Machine-learning estimates, not calculations

When ThIr₅ (0001)/RbN₃ (001) is calculated with ML-predicted r2SCAN+rVV10 (remark: this method failed a lab check: work of separation), the work of separation is 0.97 J/m².

When BaAg₅ (10-10)/Bi₂Te₃ (0001) is calculated with ML-predicted r2SCAN+rVV10 (remark: this method failed a lab check: work of separation), the work of separation is 0.92 J/m².

We ran ML-predicted r2SCAN+rVV10 on Ir (001) in contact with C-terminated Ti₃AlC (111) (remark: this method has passed no lab check, and failed one on pairs that react) and found that its work of separation is 5.69 J/m².

We ran ML-predicted r2SCAN+rVV10 on Ti₂C (111)/OsP₂ (001) (remark: this method failed a lab check: work of separation) and found that its work of separation is 5.38 J/m².